Machine-learning estimates, not calculations

SiC [F-43m], diffusing Mg interstitials with charge +2, 3C / surrogate r2SCAN / diffusion barrier: 2.43 eV